Predictions of a model fitted to DFT for materials that may not exist.

Crystal  Symmetry  System  Functional  Remark  Transition level above valence band (+1/0) [eV]
Ag2CdSiTeSe3  Cm  F on Se's site  ML-HSE06  further charges may be stable  1.20
monoclinic O5 Sr4 Zn1  #12  Zn_{i}  ML-HSE06  further charges may be stable  3.48
orthorhombic Be1 Lu2 O6 Sr2  #33  V_{O}  ML-DD-RSH-CAM  further charges may be stable  5.12
CuZn2InSe4  I-42m  In vacancy  ML-HSE06  further charges may be stable  0.29